# Estimates from a network trained on simulations for materials that may not exist

| Formula | Symmetry | Case | Theory | Result |
|---|---|---|---|---|
| BaGeOS₂ | P2₁2₁2₁, orthorhombic | 300 K | ML-DFT-r2SCAN | phonon thermal conductivity of the isotopically pure crystal 1.24 W/(m·K) |
| Mg₃Al₂In₂Te₄O₅ | P1̄, triclinic | - | ML-DFT-r2SCAN | mean κ_lat at 300 K with no phonon–isotope scattering (r2SCAN phonon BTE) 2.95 W/(m·K) |